Surrogate-model predictions

According to estimated r2SCAN+rVV10, a film of cubic Ti2C (110) on rhombohedral KNdS2 (10-14) (remark: this method failed a lab check: work of separation) has a W_sep of 1.56 J m⁻².

According to estimated r2SCAN+rVV10, I4/mcm Co2B(110) on Pca21 ZrO2(100) (remark: this method failed a lab check: work of separation) has a W_sep of 2.28 J m⁻².

At the estimated r2SCAN+rVV10 level, Fm-3m PmPo(100) on C2/m Ga4GeO8(201) (remark: this method failed a lab check: work of separation) shows a W_sep of 1.38 J m⁻².

According to estimated r2SCAN+rVV10, a film of orthorhombic ZrGe2 (001) on cubic Sc3InN (110) has a W_sep of 2.07 J m⁻².

At the estimated r2SCAN+rVV10 level, Ir (001)/MnP-type NiGe (011) (remark: this method has passed no lab check, and failed one on pairs that react) shows a W_sep of 3.81 J m⁻².

According to estimated r2SCAN+rVV10, Im-3m V(111) on P21/c Co2Al9(101) has a W_sep of 4.18 J m⁻².

According to estimated r2SCAN+rVV10, a film of orthorhombic Co2Si (100) on cubic Al (111) has a W_sep of 4.46 J m⁻².

At the estimated r2SCAN+rVV10 level, a film of orthorhombic Pd3S (110) on cubic PdCu3 (110) shows a W_sep of 3.33 J m⁻².

According to estimated r2SCAN+rVV10, a film of cubic PrHg (111) on hexagonal Sc2O2S (0001) (remark: this method failed a lab check: work of separation) has a W_sep of 0.88 J m⁻².

According to estimated r2SCAN+rVV10, a film of orthorhombic MoP2 (010) on rhombohedral SrNiF6 (11-20) (remark: this method failed a lab check: work of separation) has a W_sep of 1.36 J m⁻².

At the estimated r2SCAN+rVV10 level, a film of cubic Ac (111) on orthorhombic LaRh (001) shows a W_sep of 2.01 J m⁻².

According to estimated r2SCAN+rVV10, a film of cubic NiSi2 (111) on hexagonal CdBr2 (0001) [4H polytype] (remark: this method failed a lab check: work of separation) has a W_sep of 0.29 J m⁻².

According to estimated r2SCAN+rVV10, P63/mmc Cr2AlC(0001) on P-3m1 CaCd2As2(0001) (remark: this method failed a lab check: work of separation) has a W_sep of 2.46 J m⁻².

At the estimated r2SCAN+rVV10 level, a film of tetragonal Nb5Si3 (110) on rhombohedral IrF3 (10-14) (remark: this method failed a lab check: work of separation) shows a W_sep of 4.04 J m⁻².

At the estimated r2SCAN+rVV10 level, Al (111)/CrB-type VB (111) (remark: this method has passed no lab check, and failed one on pairs that react) shows a W_sep of 3.54 J m⁻².

According to estimated r2SCAN+rVV10, a film of tetragonal BaTiO3 (210) on cubic CdSe (110) has a W_sep of 0.78 J m⁻².

At the estimated r2SCAN+rVV10 level, a film of cubic La (111) on orthorhombic InVO4 (010) (remark: this method failed a lab check: work of separation) shows a W_sep of 3.71 J m⁻².

According to estimated r2SCAN+rVV10, a film of tetragonal TaTe4 (100) on orthorhombic V3B4 (001) has a W_sep of 2.18 J m⁻².

At the estimated r2SCAN+rVV10 level, a film of rhombohedral CaCN2 (01-12) on rhombohedral LaAlO3 (10-11) shows a W_sep of 0.84 J m⁻².

At the estimated r2SCAN+rVV10 level, a film of orthorhombic NiB (010) on tetragonal BaNb4O6 (100) shows a W_sep of 3.5 J m⁻².

According to estimated r2SCAN+rVV10, a film of cubic CuS2 (110) on cubic Co2FeAl (110) has a W_sep of 2.78 J m⁻².

According to estimated r2SCAN+rVV10, Fm-3m Rb2Te(111) on Fd-3m ZnFe2O4(111) has a W_sep of 1.03 J m⁻².

According to estimated r2SCAN+rVV10, a film of cubic FeRh (100) on orthorhombic TiB (001) has a W_sep of 6.06 J m⁻².

According to estimated r2SCAN+rVV10, a film of cubic Ti3InN (111) on hexagonal Mo2GaC (0001) has a W_sep of 5.28 J m⁻².

At the estimated r2SCAN+rVV10 level, a film of tetragonal Bi2O2Se (103) on cubic BeTe (110) shows a W_sep of 0.7 J m⁻².

At the estimated r2SCAN+rVV10 level, Cmmm Ta5B6(010) on P-6m2 WC(10-10) shows a W_sep of 5.1 J m⁻².

At the estimated r2SCAN+rVV10 level, I4/mmm In(101) on P213 RhSi(111) shows a W_sep of 2.53 J m⁻².

According to estimated r2SCAN+rVV10, a film of monoclinic Cu2SiS3 (010) on SiC (110) [F-43m] has a W_sep of 1.73 J m⁻².

According to estimated r2SCAN+rVV10, a film of hexagonal Tc (0001) on cubic Li3Sb (110) (remark: this method failed a lab check: work of separation) has a W_sep of 2.1 J m⁻².

At the estimated r2SCAN+rVV10 level, Al(001) on ZrO2(110) (polar orthorhombic hafnia structure) (remark: this method failed a lab check: a work of adhesion's change between two substrates) shows a W_sep of 1.55 J m⁻².

According to estimated r2SCAN+rVV10, Fm-3m Pd(111) on Fm-3m DyH2(111) has a W_sep of 3.32 J m⁻².

According to estimated r2SCAN+rVV10, a film of orthorhombic Bi2Al4O9 (100) on cubic KZnF3 (110) has a W_sep of 0.66 J m⁻².